compound & space group & case & theory & remark & result \\
\hline
glassy Ti$_{0.55}$Mg$_{0.45}$O$_{0.55}$N$_{0.67}$ & - & - & ML-r2SCAN+rVV10 & a learned potential made the glass & volumetric mass density 3.64 g/cm^3 \\
potassium tetrafluorogallate & Pnna, #52 & evaluated at temperature T = 300 K & ML-r2SCAN+rVV10 & - & lattice thermal conductivity κ$_{l}$ in the absence of isotopic disorder 1.50 W m⁻¹ K⁻¹ \\
Pm$\bar{3}$m VRh$_{3}$(110)/I4$_{1}$/amd TiO$_{2}$(101) interface & - & - & ML-r2SCAN+rVV10 with HSE06 band edges & this method failed a lab check & n-type SBH 0.21 eV \\
N$_{28}$Si$_{16}$Sr$_{5}$Ti$_{3}$ & P$\bar{4}$3m, #215 & - & ML-r2SCAN & - & formation enthalpy -1.37 eV/atom \\
interface of In$_{0.5625}$Ga$_{0.4375}$As with Al$_{0.6875}$Ga$_{0.3125}$As on InP(001) & - & - & ML-HSE06+SOC & this method failed a lab check & valence band offset (first layer relative to the second layer) 0.22 eV \\
As$_{2}$W$_{3}$ & R$\bar{3}$m, #166 & (0001) face & ML-r2SCAN+D4 & - & electron work function 5.17 eV \\
LaCd on ZrO$_{2}$ & - & - & ML-r2SCAN & a learned potential made the glass & unrelaxed work of adhesion 3.19 J/m² \\
manganese(II) metaphosphate & P$\bar{3}$1m, #162 & (10$\bar{1}$2) face & ML-r2SCAN & - & E$_{surf}$ 0.71 J/m² \\